Output of a DFT surrogate for materials that may not exist (not simulated directly):

At the ML-r²SCAN+rVV10 level, the (100) surface plane of Li₂SiAs₂ (space group Ibam) shows an ionization potential of 4.1 eV.